Compound  Symmetry  Case  Functional  Remark  Result
Ba3CaMg  Cmcm  -  ML-r2SCAN meta-GGA  -  estimated band-gap energy 0.00 eV
amorphous Ta77Ba23 oxide  -  -  ML-r2SCAN+rVV10  a learned potential made the glass  modulus of elasticity 72 GPa
Fm-3m RbBr(100) on I-42d AgAlTe2(110)  -  -  ML-r2SCAN+rVV10 with HSE06 band edges  -  valence band offset (RbBr relative to AgAlTe2) -2.27 eV
VN (100)–GaS monolayer interface  -  -  ML-r2SCAN+rVV10  -  unrelaxed work of separation W_sep 0.49 J/m^2
a-Ge16As44Sb13Se27  -  -  ML-r2SCAN+rVV10  a learned potential made the glass  modulus of elasticity 27.5 GPa
SrGeOSe  Pnma  -  ML-r2SCAN and r2SCAN+rVV10  -  static relative permittivity 12.4
CaMg3Sc4O14  P-1  -  ML-HSE06 hybrid DFT  -  high-frequency dielectric constant ε∞ 3.44
InScO3  Pnma  -  ML-r2SCAN+U  -  formation energy from the elements -2.86 eV/atom
ZrAl3 in contact with AlSb (001)  -  -  ML-r2SCAN with HSE06 band edges  this method failed a lab check  Ec − EF at the interface 0.88 eV
Sr2Hg2O5  Pna2_1  -  ML-r2SCAN meta-GGA  -  static relative permittivity 10.6
Cu2CdSiTe2S2  Fmm2  Cu-site Mg (MgCu)  ML-r2SCAN with HSE06 band edges  further charges may be stable  E(0/+1) - E_VBM 1.14 eV
BaLaNbO5  P6_3/mmc  -  ML-r2SCAN meta-GGA  -  electronic dielectric permittivity εel (r2SCAN meta-GGA) 4.03